Surrogate-model predictions

At the surrogate r²SCAN+rVV10 level, hexagonal AuSn(10-11)/orthorhombic Ru5Si3(010) shows a W_sep of 2.6 J m⁻².

According to surrogate r²SCAN+rVV10, hexagonal close-packed Os(10-11)/chalcopyrite CaGeN2(110) (remark: this method failed a lab check: work of separation) has a W_sep of 2.6 J m⁻².

At the surrogate r²SCAN+rVV10 level, zircon GdVO4(110)/tetragonal ScVO4(100) shows a W_sep of 0.9 J m⁻².

At the surrogate r²SCAN+rVV10 level, orthorhombic HfSi(110)/B2 LiTl(100) shows a W_sep of 1.4 J m⁻².

At the surrogate r²SCAN+rVV10 level, Sc(0001)/W-terminated WC(0001) (tungsten carbide type) (remark: this method has passed no lab check, and failed one on pairs that react) shows a W_sep of 4.1 J m⁻².

At the surrogate r²SCAN+rVV10 level, I4/mmm CaO2(001) on R-3m BaGeF6(10-10) shows a W_sep of 0.4 J m⁻².

At the surrogate r²SCAN+rVV10 level, antiperovskite Ti3AlC(110)/cubic AlSb(110) (remark: this method failed a lab check: work of separation) shows a W_sep of 3.1 J m⁻².

At the surrogate r²SCAN+rVV10 level, body-centered cubic Li(110)/hexagonal NbB2(10-11) shows a W_sep of 2.2 J m⁻².

According to surrogate r²SCAN+rVV10, A15 W(111)/hexagonal LaCu2(0001) has a W_sep of 4.5 J m⁻².

According to surrogate r²SCAN+rVV10, cubic ZrN(100)/hexagonal AuSn(10-10) has a W_sep of 1.4 J m⁻².

According to surrogate r²SCAN+rVV10, orthorhombic SrCO3(101)/rhombohedral Ga2O3(01-12) has a W_sep of 1.1 J m⁻².

According to surrogate r²SCAN+rVV10, orthorhombic Rb2ZnCl4(010)/rhombohedral RbTbS2(10-14) has a W_sep of 0.3 J m⁻².

According to surrogate r²SCAN+rVV10, Imm2 Cu2SnTe3(101) on P-3m1 CaMg2N2(0001) (remark: this method failed a lab check: work of separation) has a W_sep of 0.7 J m⁻².

At the surrogate r²SCAN+rVV10 level, tetragonal Y2BiO2(103)/hexagonal TaB2(10-12) shows a W_sep of 2 J m⁻².

According to surrogate r²SCAN+rVV10, I4/mcm Nb5Ge3(211) on P-3m1 NiTe2(0001) has a W_sep of 2 J m⁻².

At the surrogate r²SCAN+rVV10 level, body-centered cubic Nb(110)/cubic SrTe(100) (remark: this method failed a lab check: work of separation) shows a W_sep of 1.1 J m⁻².

According to surrogate r²SCAN+rVV10, monoclinic HfS3(001)/cubic InP(110) has a W_sep of 0.2 J m⁻².

At the surrogate r²SCAN+rVV10 level, cubic Ir(110)/Cu3Au-type VIr3(111) shows a W_sep of 5.3 J m⁻².

At the surrogate r²SCAN+rVV10 level, tetragonal MoSi2(101)/orthorhombic IrSi(101) shows a W_sep of 4.6 J m⁻².

At the surrogate r²SCAN+rVV10 level, monoclinic Pt3Si(11-1)/rhombohedral Al2O3(0001) (remark: this method failed a lab check: work of separation) shows a W_sep of 1.5 J m⁻².

At the surrogate r²SCAN+rVV10 level, Al(111) on Ta-ended Ta2B(001) (CuAl2 structure) (remark: this method has passed no lab check, and failed one on pairs that react) shows a W_sep of 3.6 J m⁻².

According to surrogate r²SCAN+rVV10, face-centered cubic Ag(110)/wolframite-type ZnWO4(010) (remark: this method failed a lab check: work of separation) has a W_sep of 0.7 J m⁻².

At the surrogate r²SCAN+rVV10 level, 1T-PtTe2(0001)/hexagonal PtSn(10-10) shows a W_sep of 0.7 J m⁻².

According to surrogate r²SCAN+rVV10, I41/amd MoB(001) on Fm-3m Cu(100) has a W_sep of 3.9 J m⁻².

At the surrogate r²SCAN+rVV10 level, Os(0001)/IrO2(110) (rutile type) (remark: this method has passed no lab check, and failed one on pairs that react) shows a W_sep of 2.7 J m⁻².

According to surrogate r²SCAN+rVV10, cubic LaSn3(110)/C54 RuAl2(111) (remark: this method failed a lab check: work of separation) has a W_sep of 1.9 J m⁻².

At the surrogate r²SCAN+rVV10 level, Ir(111)/MgB-terminated MgB2(10−14) (aluminium diboride type) (remark: this method has passed no lab check, and failed one on pairs that react) shows a W_sep of 3.6 J m⁻².

According to surrogate r²SCAN+rVV10, Cr(110)/Sr-terminated SrHfO3(010) (orthorhombic perovskite type) (remark: this method failed a lab check: a work of adhesion's change between two substrates) has a W_sep of 1.4 J m⁻².

At the surrogate r²SCAN+rVV10 level, CaCu5-type YCo5(0001)/SiO2(101) [P41212] (remark: this method failed a lab check: work of separation) shows a W_sep of 2.7 J m⁻².

At the surrogate r²SCAN+rVV10 level, monoclinic Mg3P2O8(011)/orthorhombic FeP2(001) shows a W_sep of 0.6 J m⁻².

At the surrogate r²SCAN+rVV10 level, A15 Nb3Te(110)/cubic LuMg(110) shows a W_sep of 3.3 J m⁻².

At the surrogate r²SCAN+rVV10 level, tetragonal TaRu(101)/cubic RbCl(100) (remark: this method failed a lab check: work of separation) shows a W_sep of 0.7 J m⁻².